# Neural-network predictions for possibly hypothetical materials

I6 In1 Tl2 Y1 (space group #10)
functional: ML-r2SCAN+rVV10 shifted to the HSE06 gap
theoretical maximum power conversion efficiency of a 0.5 μm thick solar cell from direct absorption: 4.2 %

Cr1 Fe1 Na2 O4 (space group #10)
functional: ML-r2SCAN shifted to the HSE06 gap
theoretical maximum power conversion efficiency of a 0.5 μm thick solar cell from direct absorption: 1.4 %

KAcTiS4 (space group P21/m)
functional: ML-r2SCAN+rVV10 shifted to the HSE06 gap
theoretical maximum power conversion efficiency of a 0.5 μm thick solar cell from direct absorption: 1.5 %

Ba1 K2 O7 Pa2 (space group #139)
functional: ML-r2SCAN shifted to the HSE06 gap with spin–orbit coupling
theoretical maximum power conversion efficiency of a 0.5 μm thick solar cell from direct absorption: 0.0 %

B1 Na1 O8 Ti3 (space group #8)
functional: ML-r2SCAN shifted to the HSE06 gap
theoretical maximum power conversion efficiency of a 0.5 μm thick solar cell from direct absorption: 0.0 %

Br2 F2 Pu1 (space group #12)
functional: ML-r2SCAN+rVV10 shifted to the HSE06 gap
theoretical maximum power conversion efficiency of a 0.5 μm thick solar cell from direct absorption: 22.2 %

Cr1 O6 Tb2 (space group #15)
functional: ML-r2SCAN shifted to the HSE06 gap
theoretical maximum power conversion efficiency of a 0.5 μm thick solar cell from direct absorption: 2.4 %

Ba3SrLa8Cu4O20 (space group Pm)
functional: ML-r2SCAN shifted to the HSE06 gap
theoretical maximum power conversion efficiency of a 0.5 μm thick solar cell from direct absorption: 0.7 %

Mg1 Se2 Zn1 (space group #62)
functional: ML-r2SCAN+rVV10 shifted to the HSE06 gap
theoretical maximum power conversion efficiency of a 0.5 μm thick solar cell from direct absorption: 3.5 %

Ba1 O6 Pt1 W1 (space group #149)
functional: ML-r2SCAN shifted to the HSE06 gap
theoretical maximum power conversion efficiency of a 0.5 μm thick solar cell from direct absorption: 1.3 %

F7 In1 Pb1 (space group #4)
functional: ML-r2SCAN shifted to the HSE06 gap
theoretical maximum power conversion efficiency of a 0.5 μm thick solar cell from direct absorption: 0.1 %

SrHClF2 (space group P21/m)
functional: ML-r2SCAN shifted to the HSE06 gap
theoretical maximum power conversion efficiency of a 0.5 μm thick solar cell from direct absorption: 0.0 %